Learned estimates of DFT results for known or invented materials (not first-principles results)

Q: What does ML-r2SCAN+U give for Zn3Al8GaO16 (Pm) (remark: without LO-TO splitting)?
A: The highest optical phonon frequency at Γ is 796 cm^-1.

Task: estimate the ML-r2SCAN result for PdInRuO6 (P4_2nm) (remark: without LO-TO splitting).
Answer: highest optical phonon frequency at Γ 732 cm^-1

Task: estimate the ML-r2SCAN result for Ca8CuAu7 (P3m1) (remark: without LO-TO splitting).
Answer: highest optical phonon frequency at Γ 196 cm^-1

Task: estimate the ML-r2SCAN+U result for Ba3Mn2TiO9 (R-3m) (remark: without LO-TO splitting).
Answer: highest optical phonon frequency at Γ 737 cm^-1

Q: What does ML-r2SCAN give for Ca3Ga2Se3S4 (P63) (remark: without LO-TO splitting)?
A: The highest optical phonon frequency at Γ is 382 cm^-1.

Task: estimate the ML-r2SCANh result for MgTi6O13 (P-1) (remark: without LO-TO splitting).
Answer: highest optical phonon frequency at Γ 844 cm^-1

Task: estimate the ML-r2SCAN0 result for HoSiF7 (P2_1) (remark: without LO-TO splitting).
Answer: highest optical phonon frequency at Γ 815 cm^-1

Q: What does ML-r2SCAN give for Ir3Al (Pm-3n) (remark: without LO-TO splitting)?
A: The highest optical phonon frequency at Γ is 290 cm^-1.

Q: What does ML-r2SCAN+U give for Pr2Gd2Cu2TiO10 (C222_1) (remark: without LO-TO splitting)?
A: The highest optical phonon frequency at Γ is 737 cm^-1.

Q: What does ML-r2SCAN+U give for HfMnO3 (P-1) (remark: without LO-TO splitting)?
A: The highest optical phonon frequency at Γ is 692 cm^-1.

Task: estimate the ML-r2SCAN+rVV10 result for Sr3Al4B2H30S6 (P-6m2) (remark: without LO-TO splitting).
Answer: highest optical phonon frequency at Γ 3011 cm^-1

Task: estimate the ML-r2SCAN+rVV10 result for Sr2AuAs (Fm-3m) (remark: without LO-TO splitting).
Answer: highest optical phonon frequency at Γ 130 cm^-1

Q: What does ML-r2SCAN+U+rVV10 give for Fr3Fe7Co2Cl27 (Cmmm) (remark: without LO-TO splitting)?
A: The highest optical phonon frequency at Γ is 366 cm^-1.

Q: What does ML-r2SCAN+U give for NiInF6 (P-1) (remark: without LO-TO splitting)?
A: The highest optical phonon frequency at Γ is 615 cm^-1.

Q: What does ML-r2SCAN give for Ta8TiAsC7 (P6_3/mmc) (remark: without LO-TO splitting)?
A: The highest optical phonon frequency at Γ is 693 cm^-1.

Task: estimate the ML-r2SCAN result for LiFe4O5(OH)3 (Pm) (remark: without LO-TO splitting).
Answer: highest optical phonon frequency at Γ 3202 cm^-1

Q: What does ML-r2SCAN give for MnPt5 (P-62m) (remark: without LO-TO splitting)?
A: The highest optical phonon frequency at Γ is 212 cm^-1.

Q: What does ML-r2SCAN give for Ca2NiZrO6 (P2_1/c) (remark: without LO-TO splitting)?
A: The highest optical phonon frequency at Γ is 753 cm^-1.

Q: What does ML-r2SCAN give for C14H13NO3S (P-1) (remark: without LO-TO splitting)?
A: The highest optical phonon frequency at Γ is 3201 cm^-1.

Task: estimate the ML-r2SCAN+U result for Li4HfMn5PbO15 (C2/c) (remark: without LO-TO splitting).
Answer: highest optical phonon frequency at Γ 708 cm^-1

Q: What does ML-r2SCAN give for Li17Te2As4P3 (R3m) (remark: without LO-TO splitting)?
A: The highest optical phonon frequency at Γ is 486 cm^-1.

Q: What does ML-r2SCAN+rVV10 give for Ba2ScTlSe5 (Cmc2_1) (remark: without LO-TO splitting)?
A: The highest optical phonon frequency at Γ is 271 cm^-1.

Task: estimate the ML-r2SCAN result for potassium hexafluorohafnate (C2/c) (remark: without LO-TO splitting).
Answer: highest optical phonon frequency at Γ 549 cm^-1

Task: estimate the ML-HSE06 result for Mg3Se2S (P-31m) (remark: without LO-TO splitting).
Answer: highest optical phonon frequency at Γ 334 cm^-1

Task: estimate the ML-r2SCAN+rVV10 result for BaSrCa2Sb2O (I4mm) (remark: without LO-TO splitting).
Answer: highest optical phonon frequency at Γ 296 cm^-1

Task: estimate the ML-r2SCAN result for MgInF5 (P-1) (remark: without LO-TO splitting).
Answer: highest optical phonon frequency at Γ 601 cm^-1

Task: estimate the ML-r2SCANh result for Sb32O47Te (R3m) (remark: without LO-TO splitting).
Answer: highest optical phonon frequency at Γ 771 cm^-1

Task: estimate the ML-r2SCAN+rVV10 result for ZrTi7Pt8S32 (Cmc2_1) (remark: without LO-TO splitting).
Answer: highest optical phonon frequency at Γ 440 cm^-1

Task: estimate the ML-r2SCAN+D4 result for SbPO3 (P21/c) (remark: without LO-TO splitting).
Answer: highest optical phonon frequency at Γ 1102 cm^-1

Task: estimate the ML-r2SCAN+U result for Mg5Mn3V6O20 (Cm) (remark: without LO-TO splitting).
Answer: highest optical phonon frequency at Γ 725 cm^-1

Q: What does ML-r2SCANh give for Tb2OS2 (P21/c) (remark: without LO-TO splitting)?
A: The highest optical phonon frequency at Γ is 520 cm^-1.

Q: What does ML-r2SCAN give for strontium thioaluminate (Cccm) (remark: without LO-TO splitting)?
A: The highest optical phonon frequency at Γ is 523 cm^-1.